Predictions of a model fitted to DFT for real and hypothetical materials.

ML-hybrid DFT (HSE06) predicts that the Al_{Si} defect in zircon-type ZrSiO4 (remark: further charges may be stable) has a trap level Et − Ev (0/-1) of 0.61 eV.
ML-hybrid DFT (HSE06) predicts that LiV(NO4)F (P-1, triclinic) has a predicted bandgap energy of 3.75 eV.
ML-r2SCAN+U and HSE06 predicts that MgMnAl2O6 (R3, rhombohedral) has a high-frequency dielectric constant ε∞ of 4.11.
ML-DFT (r2SCAN) predicts that the (0001) surface plane of Hf4AsPIrAu (R-3m, rhombohedral) has a surface energy σ of 1.52 J/m².
ML-r2SCAN+rVV10 with HSE06 band edges gives a LuNbO4(010)/AlInAs2(001) [zincblende (100)] junction a valence band lineup (LuNbO4 measured from AlInAs2) of -4.09 eV.
ML-r2SCAN with HSE06's shift gives a-(Ta2O5)0.43(MgO)0.519(Al2O3)0.052 (remark: a learned potential made the glass; this method failed a lab check) a predicted Tauc band gap of 4.90 eV.
ML-DFT (r2SCAN) predicts that the (1 0 0) surface plane of TaOsIr (Imm2, orthorhombic) has a work function Φ of 4.83 eV.
ML-hybrid DFT (HSE06) gives LiSr4SbTe3 (P3m1, trigonal) a predicted bandgap energy of 1.73 eV.
ML-r2SCAN+rVV10 gives Ba2ZnSb2(010) with a SrTiO3(110) overlayer, coincidence cell 2 (remark: this method failed a lab check) a work of separation W_sep of 0.74 J/m².
ML-r2SCAN+rVV10 with HSE06 band edges gives 1L InSe supported on NiSi2(110) (remark: this method failed a lab check) a Schottky barrier Φn of 0.52 eV.
ML-r2SCAN+U predicts that CsCuF3 (C2/c, monoclinic) (remark: without LO-TO splitting) has a top zone-centre optical mode of 490 cm⁻¹.
ML-DFT (r2SCAN) predicts that the (001) surface of C12H13NO4S (P-1) (from the bulk band edges) has an IP of 5.55 eV.
ML-DFT (r2SCAN) predicts that Na4Ca2TaNbAs6 (P2_1/c, monoclinic) has a shear elastic modulus of 17.6 GPa.
an ML model of a learned potential predicts that a-(GeO2)0.907(Al2O3)0.077(Ta2O5)0.016 has a mass per unit volume of 3.25 g/cm³.
ML-r2SCAN+rVV10 predicts that BaAl2Pd3 (P6/mmm, hexagonal) has a shear elastic modulus of 44.6 GPa.
ML-DFT (r2SCAN) gives the (01-12) surface plane of Cs4(CN)Br3 (R3m, rhombohedral) a surface energy σ of 0.14 J/m².